Rough figures, taken from calculations and perturbed at random.

The approximate r²SCAN+rVV10 with HSE06 band edges value of the valence-band edge of the bottom layer above that of the top layer for Mo0.25W0.75S2 on PtS2 (remark: this method failed a lab check: barrier for holes) is about -0.50 eV.
For the valence-band edge of the bottom layer above that of the top layer for a tungsten ditelluride/Mo0.25W0.75Te2 heterobilayer (remark: this method failed a lab check: barrier for holes), the approximate r²SCAN+rVV10 with HSE06 band edges value is about 0.5 eV.
Modelling PbO on Mo0.25W0.75Te2 (remark: this method failed a lab check: barrier for holes) with approximate r²SCAN+rVV10 with HSE06 band edges, one finds that the valence-band edge of the bottom layer above that of the top layer is 0.79 eV.
In the case of a platinum ditelluride/PtSeS heterobilayer (remark: unreliable, as it has next to no gap; this method failed a lab check: barrier for holes), the valence-band edge of the bottom layer above that of the top layer from approximate r²SCAN+rVV10 with HSE06 band edges is -1.8 eV.
[approximate r²SCAN+rVV10 with HSE06 band edges] The valence-band edge of the bottom layer above that of the top layer for WSi2N4 on Mo0.5W0.5Se2 (remark: this method failed a lab check: barrier for holes) is about 0.2 eV.
The approximate r²SCAN+rVV10 with HSE06 band edges value of the valence-band edge of the bottom layer above that of the top layer for a molybdenum disulfide/tin disulfide heterobilayer (remark: this method failed a lab check: barrier for holes) is about -1.2 eV.
Next is a MgAl2Se4/tin monosulfide heterobilayer (remark: this method failed a lab check: barrier for holes), where approximate r²SCAN+rVV10 with HSE06 band edges puts the valence-band edge of the bottom layer above that of the top layer at 0.36 eV.
For a Mo0.75W0.25Se2/tin monosulfide heterobilayer (remark: this method failed a lab check: barrier for holes), approximate r²SCAN+rVV10 with HSE06 band edges gives the valence-band edge of the bottom layer above that of the top layer as about 0.31 eV.
